Output of a DFT surrogate for real and hypothetical materials.

GeK2N2 (space group P-3m1) / ML-HSE / predicted band gap: 2.5 eV
Be30ZrSe32 (space group P-43m) / ML-HSE / predicted band gap: 2.9 eV
AgCl18InNb6Sr (space group R3) / ML-HSE / predicted band gap: 1.6 eV
NaMn6VInCl16 (space group C2/m) / ML-HSE / predicted band gap: 3.2 eV
Hf2LaO12Rb2YZr2 (space group P-31m) / ML-HSE / predicted band gap: 5.3 eV
As3IrPd2Ru3 (space group P4/mmm) / ML-HSE / predicted band gap: 0.0 eV
K3Sc2Se6Y (space group C2/m) / ML-HSE / predicted band gap: 2.5 eV
Al2CoSn2Se4S2 (space group P-1) / ML-HSE / predicted band gap: 1.5 eV
Br8Ca3K2 (space group C2/m) / ML-HSE / predicted band gap: 5.9 eV
PdRhTe4 (space group P2/m) / ML-HSE / predicted band gap: 0.0 eV
NaPbBiO3 (space group P21/m) / ML-HSE / predicted band gap: 2.7 eV
La2N2PSb2Y2 (space group I4/mmm) / ML-HSE / predicted band gap: 0.0 eV
Ti2NbB6 (space group C2/m) / ML-HSE / predicted band gap: 0.0 eV
Bi2CaH2Mn2Sr (space group P4mm) / ML-HSE / predicted band gap: 0.9 eV
Li8Mo7Se12W (space group P-1) / ML-HSE / predicted band gap: 1.7 eV
K2Na7NbO13Re2 (space group I4/m) / ML-HSE / predicted band gap: 1.7 eV
yttrium phosphate (space group I4_1/amd) / ML-GW (G0W0 from r²SCAN) / predicted band gap: 9.3 eV
Br7Ni (space group P-1) / ML-HSE / predicted band gap: 0.3 eV
MgSe3V2 (space group P-6m2) / ML-evGW0 / predicted band gap: 2.2 eV
AsGeNbTe6V (space group C2/m) / ML-DD-r²SCANH with spin-orbit coupling / predicted band gap: 0.5 eV
CsFr2Gd3S9Zn3 (space group Cmcm) / ML-HSE / predicted band gap: 3.3 eV
Co2MnO14RuSr7 (space group Amm2) / ML-HSE / predicted band gap: 1.0 eV
TlTeI3 (space group P1) / ML-HSE / predicted band gap: 1.8 eV
AsSSi (space group C2/m) / ML-HSE / predicted band gap: 1.8 eV
ordered Hf0.3125Ti0.6875O2 (space group I-4m2) / ML-HSE / predicted band gap: 3.9 eV
Ga2H6N2Se3Th3 (space group Pmmn) / ML-HSE / predicted band gap: 2.3 eV
Ba7O88Ta32Zn (space group P312) / ML-HSE / predicted band gap: 5.0 eV
La6TeAs2P2O20 (space group P-1) / ML-HSE / predicted band gap: 4.6 eV
Hg2Mg2ZnS5 (space group I-4m2) / ML-HSEsol / predicted band gap: 2.1 eV
VWTe2S2 (space group P-6m2) / ML-HSE / predicted band gap: 0.0 eV
Bi24C31Li3Te6Y3 (space group Pmmn) / ML-HSE / predicted band gap: 0.0 eV
AgCr3Na2O9 (space group R-3) / ML-HSE / predicted band gap: 2.3 eV